Machine-learning estimates, not calculations

At the ML-predicted r²SCAN+rVV10 level, CoPt(101) [P4/mmm]/ScGe<sub>2</sub>(021) [Cmcm] shows a work of separation (WoS) of 2.98 J m⁻².
According to ML-predicted r²SCAN+rVV10, Hf(0001) [P6<sub>3</sub>/mmc]/Nb<sub>3</sub>B<sub>2</sub>(111) [P4/mbm] has a work of separation (WoS) of 4.66 J m⁻².
At the ML-predicted r²SCAN+rVV10 level, V(100) [Im-3m]/LuPd(100) [Pm-3m] shows a work of separation (WoS) of 3.47 J m⁻².
According to ML-predicted r²SCAN+rVV10, Ba<sub>2</sub>OTe(001) [P4/nmm]/RbTmO<sub>2</sub>(0001) [R-3m] has a work of separation (WoS) of 0.27 J m⁻².
At the ML-predicted r²SCAN+rVV10 level, Sb(0001) [R-3m]/Co(0001) [P6<sub>3</sub>/mmc] shows a work of separation (WoS) of 1.6 J m⁻².
According to ML-predicted r²SCAN+rVV10, MoO<sub>2</sub>(010) [P2<sub>1</sub>/c]/Pt<sub>3</sub>Ge(101) [I4/mcm] has a work of separation (WoS) of 1.62 J m⁻².
According to ML-predicted r²SCAN+rVV10, Pm-3m YAg(110) on Pbcn CaNb2O6(010) (remark: this method failed a lab check: work of separation) has a work of separation (WoS) of 1.96 J m⁻².
At the ML-predicted r²SCAN+rVV10 level, Th(111) [Fm-3m]/Ru(10-10) [P6<sub>3</sub>/mmc] shows a work of separation (WoS) of 4.63 J m⁻².
According to ML-predicted r²SCAN+rVV10, ScPt(110) [Pm-3m]/Nb(110) [Im-3m] has a work of separation (WoS) of 3.66 J m⁻².
At the ML-predicted r²SCAN+rVV10 level, Pd<sub>5</sub>B<sub>2</sub>(100) [C2/c]/Zr(0001) [P6<sub>3</sub>/mmc] shows a work of separation (WoS) of 4.15 J m⁻².
According to ML-predicted r²SCAN+rVV10, Ti<sub>3</sub>AlC(100) [Pm-3m]/Tb(0001) [P6<sub>3</sub>/mmc] has a work of separation (WoS) of 2.77 J m⁻².
According to ML-predicted r²SCAN+rVV10, LaTe(100) [Fm-3m]/Fe<sub>2</sub>B(001) [I4/mcm] has a work of separation (WoS) of 1.97 J m⁻².
At the ML-predicted r²SCAN+rVV10 level, SrMg(100) [Pm-3m]/KMgH<sub>3</sub>(100) [Pm-3m] (remark: this method failed a lab check: work of separation) shows a work of separation (WoS) of 0.57 J m⁻².
At the ML-predicted r²SCAN+rVV10 level, Fm-3m Ir2P(100) on Pnma CuSbS2(001) (remark: this method failed a lab check: work of separation) shows a work of separation (WoS) of 2.75 J m⁻².
According to ML-predicted r²SCAN+rVV10, BaZnOS(010) [Cmcm]/GeO<sub>2</sub>(110) [P4<sub>2</sub>/mnm] has a work of separation (WoS) of 1.3 J m⁻².
According to ML-predicted r²SCAN+rVV10, Cd(0001) [P6<sub>3</sub>/mmc]/Sc<sub>5</sub>Si<sub>3</sub>(10-10) [P6<sub>3</sub>/mcm] has a work of separation (WoS) of 2.11 J m⁻².